Machine-learning estimates, not calculations

* P4₂/mnm CrO₂(101) grown on P6₃mc ZnO(10-10): estimated r²SCAN+rVV10 (remark: this method failed a lab check: work of separation) work of separation 1.32 J/m²
* Tl(0001) on Mo-ended Mo3Si(110) (A15 structure): estimated r²SCAN+rVV10 (remark: this method has passed no lab check, and failed one on pairs that react) work of separation 2.23 J/m²
* I4/mcm Ir₃Si(001) grown on Pca2₁ ZrO₂(100): estimated r²SCAN+rVV10 (remark: this method failed a lab check: work of separation) work of separation 1.83 J/m²
* Pm-3m ScPd₃(100) grown on Fm-3m Ni(111): estimated r²SCAN+rVV10 work of separation 3.94 J/m²
* Sr(111) deposited on β-gallia-structured Al₂O₃(100): estimated r²SCAN+rVV10 (remark: this method failed a lab check: a work of adhesion's change between two substrates) work of separation 0.42 J/m²
* W(110) deposited on KBr(001): estimated r²SCAN+rVV10 (remark: this method failed a lab check: a work of adhesion's change between two substrates) work of separation 0.52 J/m²
* Fm-3m Ag(100) grown on Fd-3m ZrMo₂(111): estimated r²SCAN+rVV10 work of separation 3.01 J/m²
* P6₃/mmc Be(0001) grown on P6₃/mmc WS₂(0001): estimated r²SCAN+rVV10 (remark: this method failed a lab check: work of separation) work of separation 0.25 J/m²